Estimated by a model fitted to DFT

{"compound": "α-ZnAl₂S₄(110) with a L12 Ni₃Si(110) overlayer", "method": "ML-predicted r2SCAN+rVV10", "remark": "this method failed a lab check: work of separation", "ideal work of separation [J/m²]": 2.1}
{"compound": "I4/mmm In(001) on C2/m Ni3Sn4(20-1)", "method": "ML-predicted r2SCAN+rVV10", "ideal work of separation [J/m²]": 1.83}
{"compound": "rhombohedral HgIn(101̄4) with an A15 W(111) overlayer", "method": "ML-predicted r2SCAN+rVV10", "ideal work of separation [J/m²]": 3.19}
{"compound": "Y-terminated YB₂(112̄1) (aluminium diboride type)/CoAl(110) interface", "method": "ML-predicted r2SCAN+rVV10", "remark": "this method has passed no lab check, and failed one on pairs that react", "ideal work of separation [J/m²]": 1.89}
{"compound": "P4/mmm TaRu(101) on Pbcn W2C(010)", "method": "ML-predicted r2SCAN+rVV10", "ideal work of separation [J/m²]": 5.03}
{"compound": "WO₂(100) (tugarinovite type)/Ce(001) interface", "method": "ML-predicted r2SCAN+rVV10", "remark": "this method has passed no lab check, and failed one on pairs that react", "ideal work of separation [J/m²]": 2.7}
{"compound": "Pnma CoB(110) on P21/m HfSe3(101)", "method": "ML-predicted r2SCAN+rVV10", "remark": "this method failed a lab check: work of separation", "ideal work of separation [J/m²]": 1.78}
{"compound": "SiO₂(001) [P4₁2₁2] with a cubic Ta₃Al₂C(100) overlayer", "method": "ML-predicted r2SCAN+rVV10", "remark": "this method failed a lab check: work of separation", "ideal work of separation [J/m²]": 2.69}
{"compound": "hexagonal Nb₅N₆(0001) with a B2 PrHg(111) overlayer", "method": "ML-predicted r2SCAN+rVV10", "ideal work of separation [J/m²]": 3.03}
{"compound": "HfO₂(100) (polar orthorhombic hafnia structure)/Pd(111) interface", "method": "ML-predicted r2SCAN+rVV10", "remark": "this method failed a lab check: a work of adhesion's change between two substrates", "ideal work of separation [J/m²]": 1.32}
{"compound": "tetragonal Ta₂Ni(211) with a hexagonal Nb₄AlC₃(0001) overlayer", "method": "ML-predicted r2SCAN+rVV10", "ideal work of separation [J/m²]": 4.7}
{"compound": "hexagonal ZrNi₃(0001) with a cubic Laves phase PrMg₂(100) overlayer", "method": "ML-predicted r2SCAN+rVV10", "ideal work of separation [J/m²]": 2.9}